{"compound": "HfNBr (2L)", "method": "ML-r2SCAN+rVV10", "remark": "this method failed a lab check", "work of separation [J/m²]": 0.254}
{"compound": "Ti22P5.8Si4.5O67.6 glass", "method": "ML-r2SCAN", "remark": "a learned potential made the glass", "static dielectric constant": 15.5}
{"compound": "GaAsSb (Sb fraction 0.4375)–Al0.4375Ga0.5625As0.75Sb0.25 heterointerface (substrate: GaAs(001))", "method": "ML-HSE06 with spin–orbit coupling", "remark": "this method failed a lab check", "electron barrier from the first layer into the second [eV]": 0.17}
{"compound": "Ba2PH", "space_group": "P2_1/c, #14", "method": "ML-r2SCAN", "mean electron mass [electron masses]": 0.84}